Machine-learning estimates, not calculations

With ML-estimated r²SCAN+rVV10, we obtain for SrHCl(001) [P4/nmm] covered by Au(110) [Fm-3m] (remark: this method failed a lab check: work of separation) a work of separation W_sep of 0.48 J m-2.
Calculations on BaZnO2(0001) [P3121] covered by Ge2ON2(100) [Cmc21] with ML-estimated r²SCAN+rVV10 yield a work of separation W_sep of 2.13 J m-2.
Calculations on AuSn(0001) [P63/mmc] covered by TmIn3(100) [Pm-3m] with ML-estimated r²SCAN+rVV10 yield a work of separation W_sep of 2.26 J m-2.
With ML-estimated r²SCAN+rVV10, we obtain for P-3m1 Co2AlSi2(01-11) on Fd-3m SrPd2(111) a work of separation W_sep of 2.13 J m-2.
With ML-estimated r²SCAN+rVV10, we obtain for P4/mmm NbRu(111) on Im-3m Li(110) a work of separation W_sep of 2.75 J m-2.
Calculations on ScF3(110) [Pm-3m] covered by Ge(100) [Fd-3m] with ML-estimated r²SCAN+rVV10 yield a work of separation W_sep of 0.49 J m-2.
Calculations on P63/mcm Ti5Si3(0001) on R-3m Sb2Te2Se(0001) with ML-estimated r²SCAN+rVV10 (remark: this method failed a lab check: work of separation) yield a work of separation W_sep of 2.26 J m-2.
With ML-estimated r²SCAN+rVV10, we obtain for CoAl(110) on top of Si-terminated W5Si3-structured Mo5Si3(110) (remark: this method has passed no lab check, and failed one on pairs that react) a work of separation W_sep of 3.59 J m-2.